Estimates for ideal, clean interfaces

* film of Fm-3m TiN(100) on Fm-3m CsH(100): ML-estimated r²SCAN+rVV10 (remark: this method failed a lab check: work of separation) work of separation 0.55 J/m²
* film of Pca2_1 ZrO2(110) on I-43d Bi4Ge3O12(110): ML-estimated r²SCAN+rVV10 work of separation 1.79 J/m²
* Fm-3m Ni(100) on P63/mmc PtSb(10-11): ML-estimated r²SCAN+rVV10 work of separation 3.07 J/m²
* film of P-3m1 PtTe2(0001) on P2_1/m NbSe3(10-1): ML-estimated r²SCAN+rVV10 work of separation 0.29 J/m²
* P63/m Nb3S4(10-10) on Fd-3m ZnAl2S4(110): ML-estimated r²SCAN+rVV10 (remark: this method failed a lab check: work of separation) work of separation 1.01 J/m²
* film of R-3c Ni3C(10-14) on Im-3m W(110): ML-estimated r²SCAN+rVV10 work of separation 4.93 J/m²
* film of I4/mcm Cr5B3(112) on C2/m AlNbO4(001): ML-estimated r²SCAN+rVV10 (remark: this method failed a lab check: work of separation) work of separation 1.72 J/m²
* film of Pm-3m PrHg(110) on P6_3/mmc Ta4AlC3(0001): ML-estimated r²SCAN+rVV10 work of separation 2.78 J/m²